Source of all values: a machine-learned model estimating the named method's output, not calculations or measurements. Some random noise has been added.

Question: For the bismuth (0001)/anti-anatase-type dimolybdenum nitride (100) junction incorporating oxygen at 1.57 monolayer coverage (remark: not checked against measurements), what is the relaxed film-substrate work of separation in ML-r2SCAN? Answer: 0.08 J m-2.
Note on ruthenium aluminide (110) on rock salt-type titanium carbide (001) with 9.4 hydrogen atoms per square nanometre between them (remark: not checked against measurements): work of separation (relaxed separated slabs minus the joined interface, per unit area, with the impurity on its preferred side) with ML-r2SCAN is about 1.2 J m-2.
ML-r2SCAN+rVV10 puts the work of separation after relaxation for palladium (111) on rutile-type tin dioxide (110) with 1.4e15 sulfur atoms per square centimetre where the two meet (remark: this method failed a lab check: a work of adhesion's change between two substrates) at about 0.9 J m-2.
For the relaxed separation energy per unit area for molybdenum (110) deposited over 11.9 atoms of fluorine per square nanometre on hafnium oxide (100) (polar orthorhombic hafnia type) (remark: this method failed a lab check: a work of adhesion's change between two substrates), the ML-r2SCAN+rVV10 value is 1.3 J m-2.
Applied to an overlayer of ruthenium (0001) on andalusite-type Al₂SiO₅ (001) with 1.2e15 boron atoms per square centimetre at the buried interface (remark: this method failed a lab check: a work of adhesion's change between two substrates), ML-r2SCAN+rVV10 gives the relaxed work of separation (cost per unit area of detaching the film, with the impurity on the more favourable face) as 1.7 J m-2.
In the ML-r2SCAN+rVV10 description of a film of silver (111) on Si-terminated A15-type trivanadium silicide (111) with an amount of sulfur equivalent to 0.81 ML at the interface (remark: this method has passed no lab check, and failed one on pairs that react), the relaxed adhesion energy (work per area to split the interface, minimized over which surface keeps the impurity) is 0.9 J m-2.
Density functional theory with ML-r2SCAN puts the relaxed film-substrate work of separation for copper (111) on orthorhombic perovskite-type lanthanum gallate (100) with 1.2e15 atoms/cm² of boron trapped beneath the film (remark: not checked against measurements) at 1.6 J m-2.
The ML-r2SCAN result for the work of adhesion (energy per area to part the interface into relaxed surfaces, leaving the impurity where the energy is lower) of niobium (110) bonded to zirconia (100) (polar orthorhombic hafnia type) with an amount of oxygen equivalent to 0.50 ML in between (remark: not checked against measurements) is 1.7 J m-2.
With ML-r2SCAN+rVV10, the relaxed work of adhesion for the zinc (0001)/CrB-type tantalum monoboride (111) stack with 8.6e14 silicon atoms per square centimetre between the layers (remark: this method has passed no lab check, and failed one on pairs that react) is 1.2 J m-2.
System: wurtzite-type zinc oxide (112̄0) coated with palladium (111), with oxygen at 0.85 monolayer coverage at the boundary (remark: not checked against measurements); functional: ML-r2SCAN; relaxed separation energy per unit area: 0.9 J m-2.
Applied to an overlayer of bismuth (0001) on calcium hexaboride-type lanthanum hexaboride (111) with fluorine at an areal density of 6.7 nm^-2 at the buried interface (remark: this method has passed no lab check, and failed one on pairs that react), ML-r2SCAN+rVV10 gives the interfacial work of separation as 0.5 J m-2.
The ML-r2SCAN relaxed work of adhesion for thallium (0001) deposited over oxygen at 6.1 atoms per nm² on CrB-type niobium monoboride (111) (remark: not checked against measurements) is 0.8 J m-2.
With the ML-r2SCAN functional, the work of adhesion (energy per area to part the interface into relaxed surfaces, leaving the impurity where the energy is lower) for the tungsten (110)/X2 oxyorthosilicate-type yttrium orthosilicate (1̄11) stack with boron at a coverage of 2/3 ML between the layers (remark: not checked against measurements) works out to 1.60 J m-2.
In this work, the work of separation for lead (001) bonded to tugarinovite-type tungsten dioxide (111) with sulfur at a coverage of 1/3 ML in between (remark: not checked against measurements) at the ML-r2SCAN level is 0.79 J m-2.
Note that the ML-r2SCAN work of separation (relaxed, with the impurity staying on whichever surface gives the lower energy) for tin (100) in contact with Sc-terminated aluminium diboride-type scandium diboride (0001) across an interface containing 10.8 atoms/nm² of boron (remark: not checked against measurements) is 1.3 J m-2.
The table lists the ML-r2SCAN+rVV10 relaxed separation work for ruthenium diboride-type osmium diboride (110) coated with sodium (110), with 9.0 atoms/nm² of hydrogen at the boundary (remark: this method has passed no lab check, and failed one on pairs that react) as 1.72 J m-2.
